Estimated by a model fitted to DFT

RuB2(110) [Pmmn]/PdTe2(0001) [P-3m1] interface by estimated r2SCAN+rVV10 -> work per unit area to separate the interface into two free surfaces 1.45 J m⁻²
Cmmm Ta5B6(010) on Pnma Ni2Si(101) by estimated r2SCAN+rVV10 -> work per unit area to separate the interface into two free surfaces 5.32 J m⁻²
LiC(101) [Immm]/Ca3AsN(100) [Pnma] interface by estimated r2SCAN+rVV10 -> work per unit area to separate the interface into two free surfaces 1.14 J m⁻²
Fm-3m Pt(110) on Pnma Ca2Ge(001) by estimated r2SCAN+rVV10 (remark: this method failed a lab check: work of separation) -> work per unit area to separate the interface into two free surfaces 3.63 J m⁻²
Mg(0001) [P63/mmc]/RbLaO2(0001) [R-3m] interface by estimated r2SCAN+rVV10 (remark: this method failed a lab check: work of separation) -> work per unit area to separate the interface into two free surfaces 0.24 J m⁻²
Ni3P(110) [I-4]/InGaO3(10-10) [P63/mmc] interface by estimated r2SCAN+rVV10 (remark: this method failed a lab check: work of separation) -> work per unit area to separate the interface into two free surfaces 1.21 J m⁻²
YbHg(110) [Pm-3m]/LaZn5(11-21) [P6/mmm] interface by estimated r2SCAN+rVV10 -> work per unit area to separate the interface into two free surfaces 2.09 J m⁻²
Bi2GeTe4(0001) [R-3m]/KCuO2(010) [Cmcm] interface by estimated r2SCAN+rVV10 -> work per unit area to separate the interface into two free surfaces 0.15 J m⁻²
P-3m1 PtSe2(0001) on Fm-3m BaS(100) by estimated r2SCAN+rVV10 (remark: this method failed a lab check: work of separation) -> work per unit area to separate the interface into two free surfaces 0.45 J m⁻²
IrO2(110) [P42/mnm]/LiPd(10-11) [P-6m2] interface by estimated r2SCAN+rVV10 -> work per unit area to separate the interface into two free surfaces 2.61 J m⁻²
Fm-3m CaF2(111) on R-3m KErTe2(0001) by estimated r2SCAN+rVV10 -> work per unit area to separate the interface into two free surfaces 0.22 J m⁻²
RuTe2(111) [Pa-3]/RbHoS2(10-14) [R-3m] interface by estimated r2SCAN+rVV10 -> work per unit area to separate the interface into two free surfaces 0.47 J m⁻²
Ni(001) on TiSi-ended Ti5Si3(0001) (Mn5Si3 structure) by estimated r2SCAN+rVV10 (remark: this method has passed no lab check, and failed one on pairs that react) -> reversible work per unit area to separate the interface into two free surfaces 4.44 J m⁻²
Nb(110) on a rutile-structured SnO2(110) substrate by estimated r2SCAN+rVV10 (remark: this method failed a lab check: a work of adhesion's change between two substrates) -> reversible work per unit area to separate the interface into two free surfaces 3.01 J m⁻²
F-43m InSb(100) on R-3m NaScO2(10-14) by estimated r2SCAN+rVV10 -> work per unit area to separate the interface into two free surfaces 0.63 J m⁻²
Ta3B2(100) [P4/mbm]/Zr5Te4(110) [I4/m] interface by estimated r2SCAN+rVV10 -> work per unit area to separate the interface into two free surfaces 2.05 J m⁻²
PdTe(10-10) [P63/mmc]/CaAg(001) [Cmcm] interface by estimated r2SCAN+rVV10 -> work per unit area to separate the interface into two free surfaces 1.77 J m⁻²
Ta4N5(100) [I4/m]/PtGe2(010) [Pnnm] interface by estimated r2SCAN+rVV10 -> work per unit area to separate the interface into two free surfaces 1.97 J m⁻²
P63/mmc Ti2AlN(0001) on F-43m ZnS(100) by estimated r2SCAN+rVV10 (remark: this method failed a lab check: work of separation) -> work per unit area to separate the interface into two free surfaces 2.95 J m⁻²
Au(111) [Fm-3m]/NiPS3(001) [C2/m] interface by estimated r2SCAN+rVV10 (remark: this method failed a lab check: work of separation) -> work per unit area to separate the interface into two free surfaces 0.53 J m⁻²
ZrGe(110) [Pnma]/HfSiO4(101) [I41/amd] interface by estimated r2SCAN+rVV10 (remark: this method failed a lab check: work of separation) -> work per unit area to separate the interface into two free surfaces 1.38 J m⁻²
Ti2AlC(0001) [P63/mmc]/Cu2WS4(001) [I-42m] interface by estimated r2SCAN+rVV10 (remark: this method failed a lab check: work of separation) -> work per unit area to separate the interface into two free surfaces 2.69 J m⁻²
In(001) [I4/mmm]/SnO2(100) [P42/mnm] interface by estimated r2SCAN+rVV10 (remark: this method failed a lab check: work of separation) -> work per unit area to separate the interface into two free surfaces 0.98 J m⁻²
Cu(100) [Fm-3m]/ZrS2(0001) [P-3m1] interface by estimated r2SCAN+rVV10 (remark: this method failed a lab check: work of separation) -> work per unit area to separate the interface into two free surfaces 1.2 J m⁻²